Every entry in this file is a machine-learned estimate of what the listed functional would return, not a calculated or measured result. Some random noise has been added.

Our surrogate r²SCAN estimate of the dopant segregation energy (positive if the dopant prefers the semiconductor interior to every interface site) for an interstitial hafnium atom at the interface of ZrGe<sub>2</sub> (C49) on Ge(111) (remark: an idealized interface) is -2.6 eV.
As for Sb on W's site next to interstitial H in 2H-WS2 (P63/mmc), the E$_b$ (neutral defects, energy released on pairing) with surrogate HSE comes out at about 1.5 eV.
What does surrogate r2SCAN+rVV10 give for the interfacial work of separation (both surfaces relaxed, impurity retained by the one that binds it more strongly) of Cu(111) bonded to tugarinovite-type MoO<sub>2</sub>(-101) with zirconium impurities at 4.9e14 cm⁻² in between (remark: this method has passed no lab check, and failed one on pairs that react)? about 1.7 J/m^2.
Entry for the beryllium–silicon complex (Be_C–Si_C) in diamond (carbon): surrogate HSE association energy (isolated defects minus complex) for neutral pair from neutral constituents = 2.54 eV.
For the neutral-state binding energy for an adsorbed nickel atom and a single gallium atom replacing Mo side by side in 1L MoS<sub>2</sub>, the surrogate HSE value is 2.7 eV.
The entry for the (Zr_i + B_Be) complex in wurtzite beryllium oxide (P6_3mc) records the surrogate HSE complex binding energy for neutral pair from neutral constituents (isolated defects minus complex) as 0.91 eV.
Modelling the Ru-Cr pair (Ru_Ge–Crᵢ) in zincblende Si₀.₅Ge₀.₅ (F4̄3m, alloy with ordered site occupancy) with surrogate HSE, one finds that the binding energy (positive if they attract) (between neutral defects) is 2.0 eV.
Modelling Al on Ga's site next to interstitial Mo in β-Ga2O3 (C2/m) with surrogate HSE, one finds that the binding energy (positive if they attract) (between neutral defects) is about 0.39 eV.
Estimated relaxed separation energy per unit area for an overlayer of Ag(001) on rhombohedral MoB2-type MoB<sub>2</sub>(10-14) with 4.3 atoms/nm² of oxygen at the buried interface (remark: this method has passed no lab check, and failed one on pairs that react) (surrogate r2SCAN+rVV10): 1.26 J/m^2.
The surrogate HSE functional places the association energy for neutral defects (isolated defects minus complex) for the Te_Se-Pt_Zn complex in zinc selenide at 0.45 eV.
